Surrogate-model predictions

wurtzite GaN, As_N substitutional defect next to the F interstitial / surrogate HSE06 / energy released by the reaction As_N(0) + F_i(+1) → As_N–F_i(+1): 1.21 eV
zinc-blende SiGe, K on Ge's site next to interstitial O, an ordered alloy / estimated HSE06 / charge-conserving binding energy for K_Ge(-1) + O_i(0) → K_Ge–O_i(-1): 0.99 eV
zinc-blende CdTe, substitutional P on the Te sublattice beside Ca at a Cd site / ML-HSE06 / pair binding energy at total charge +1: 0.39 eV
HfZrO4 in Pc, complex of yttrium in place of one zirconium atom and interstitial lithium, an ordered alloy / ML-estimated HSE06 / binding energy for E_F pinned at the conduction band's bottom: 0.07 eV